Machine-learning estimates, not calculations

Compound & Theory & Remark & Work of separation [J/m²] \\
\hline
P6/mmm ThIr$_5$(0001)/Fm$\bar{3}$m MgSe(100) junction & ML-r2SCAN+rVV10 & this method failed a lab check: work of separation & 1.95 \\
Pm$\bar{3}$m LaSn$_3$(110)/P6$_3$/mcm Hf$_5$Ge$_3$(10$\bar{1}$0) junction & ML-r2SCAN+rVV10 & - & 2.54 \\
Fm$\bar{3}$m LaS(100)/Fm$\bar{3}$m Th(100) junction & ML-r2SCAN+rVV10 & - & 1.24 \\
P2$_1$/m HfTe$_3$(001)/Pa$\bar{3}$ PtP$_2$(100) junction & ML-r2SCAN+rVV10 & this method failed a lab check: work of separation & 0.56 \\
P4/mmm MnIr(112) on Cmcm BaPd(010) & ML-r2SCAN+rVV10 & - & 1.97 \\
P$\bar{6}$2m Pd$_2$Ge(11$\bar{2}$1)/R$\bar{3}$m TlSbTe$_2$(11$\bar{2}$0) junction & ML-r2SCAN+rVV10 & this method failed a lab check: work of separation & 1.01 \\
Pnma Cr$_3$C$_2$(001)/Fm$\bar{3}$m CaO(100) junction & ML-r2SCAN+rVV10 & this method failed a lab check: work of separation & 1.19 \\
P$\bar{3}$m1 Cs$_2$PtC$_2$(10$\bar{1}$0)/F$\bar{4}$3m CdS(110) junction & ML-r2SCAN+rVV10 & - & 0.36 \\
P4/nmm ZrS(001)/Fm$\bar{3}$m HoS(100) junction & ML-r2SCAN+rVV10 & - & 0.84 \\
Cmcm ScGe(111) on I41/amd BaCu2O2(100) & ML-r2SCAN+rVV10 & this method failed a lab check: work of separation & 1.33 \\
Pm$\bar{3}$m KZnF$_3$(110)/Pm$\bar{3}$m BaSnO$_3$(110) junction & ML-r2SCAN+rVV10 & - & 2.28 \\
Fm-3m Pd(100) on P4/nmm LiOH(001) & ML-r2SCAN+rVV10 & this method failed a lab check: work of separation & 0.54 \\
Pm-3m HfRu(111) on P6/mmm MgB2(10-11) & ML-r2SCAN+rVV10 & - & 3.66 \\
Fm$\bar{3}$m Ag(100)/Fd$\bar{3}$m ZnCr$_2$O$_4$(100) junction & ML-r2SCAN+rVV10 & this method failed a lab check: work of separation & 1.42 \\
P$\bar{6}$m2 MoP(10$\bar{1}$1)/I4/mmm HfH$_2$(101) junction & ML-r2SCAN+rVV10 & - & 3.25 \\
Fm$\bar{3}$m Ir(100)/Fm$\bar{3}$m LiF(100) junction & ML-r2SCAN+rVV10 & this method failed a lab check: work of separation & 0.49 \\